These notes report only estimates from a machine-learned model of what the named methods would give, not calculations or measurements. Some random noise has been added.

Turning to the nearest-neighbour pair of the B_Zn substitutional defect and an interstitial Ti atom in ZnTe, the ML-predicted HSE06 binding energy (energy released when two neutral defects form a neutral pair) amounts to 1.3 eV.
Method: ML-predicted HSE06; property: pair binding energy (neutral charge states, negative if unbound); structure: a pair of adjacent defects in polar orthorhombic HfO2 comprising the Ta_i defect and an extra Fe atom between lattice sites; value: 0.9 eV.
Going by ML-predicted HSE06, the defect-defect binding energy for Fe at a site normally held by Mo directly beside the P-on-Mo substitution in bulk 2H-MoS2 (remark: all defects neutral) should be 0.54 eV.
The ML-predicted HSE06 neutral-pair binding energy for a vacancy left by a missing P atom adjacent to Pd on the Ga sublattice in zinc-blende GaP is 1.8 eV.
According to ML-predicted HSE06, the defect-pair binding energy (all species neutral, positive for attraction) for substitutional Si on the N site directly beside a single Si atom replacing N in GaN equals 2.2 eV.
For an interstitial Mn atom next to a single Ni interstitial in Ga2O3, the neutral binding energy (referenced to the two isolated neutral defects, positive if pairing is favoured) expected from ML-predicted HSE06 is 1.11 eV.
For the pairwise binding energy for a single W adatom and one Zr atom in place of a host W atom side by side in monolayer WS2 (remark: all defects neutral), the ML-predicted HSE06 value is 1.79 eV.
